Estimates, from a fitted model

# ML-estimated fundamental gap [electron volts]; ML-estimated Debye temperature [kelvin]
C16H36S4Sn0.2Pb0.8: 3.39, 236
Mg2Ga2GeS7: 3.30, 318
ZnS0.95Te0.05: 3.39, 334
AlTeGaO6: 4.36, 679
CsZr0.3W1.7O6: 3.45, 283
Bi1.7As0.3Se3: 0.56, 173
TlSnAsS5: 1.97, 179
CsNd2CuO4: 2.87, 292